Estimates from a network trained on simulations for materials that may not exist.

compound	method	remark	Young's modulus [GPa]
amorphous Si70Cu30 oxynitride with 16% N	ML-r²SCAN+rVV10	a learned potential made the glass	83
magnesium silicon yttrium oxide glass (Mg0.51Si0.32Y0.17O1.405)	ML-r²SCAN+rVV10	a learned potential made the glass	108